# Machine-learning estimates for known or invented materials

As and Sr on each other's sites in Sr2Ca4Hf2AsN5 (Cmcm) (charge: 0) was studied in ML-r²SCAN, where its energy to exchange two nearby atoms equals 5.0 eV.
A F-site vacancy in C14H12F2N4S2 (P1, No. 1) was studied in ML-DD-RSH-CAM (remark: further charges may be stable), where its transition level above valence band (+1/0) equals 1.6 eV.
a Tl(0001) coating on MoC(10−11) was studied in ML-r2SCAN+rVV10 (remark: this method failed a lab check), where its work of separation equals 1.7 J/m².
Within ML-HSE, Cs1 F6 Mo1 (C2/m, No. 12) is found to have a predicted band gap of 2.1 eV.
As1 Ga1 S1 Zn1 (Pmm2, No. 25) (temperature: 300) was studied in ML-r²SCAN, where its mean lattice thermal conductivity with one isotope of each element at 300 K by the Boltzmann equation in r2SCAN equals 19 W/(m K).
The (001) surface of Ge2Pd3P3 (Pnma) was studied in ML-GGA-PBEsol, where its work function equals 5.0 eV.
a TaN contact to β-Ga2O3(-201) was studied in ML-r2SCAN with HSE06 band edges (remark: this method failed a lab check), where its electron barrier equals -0.1 eV.
Within ML-r²SCAN, LaSc3Cd2S8 (Imma) (at 300 K) is found to have an isotopically pure lattice thermal conductivity of 4 W/(m K).
Ir2 O3 Pt1 Zr3 (P-62m, No. 189) was studied in ML-r²SCAN, where its plasma frequency equals 3.6 eV.
Sr2AlGeAs (P21/m) was studied in ML-r2SCAN+rVV10, where its shear modulus equals 22 GPa.
Ni1 P2 Ra1 S7 (Pc, No. 7) (calculated at 300 K) was studied in ML-r2SCAN+U, where its isotopically pure lattice thermal conductivity equals 0.8 W/(m K).
Within ML-r2SCAN+rVV10, Na6 P14 Sr9 Y6 (Aem2, No. 39) is found to have a shear modulus of 34 GPa.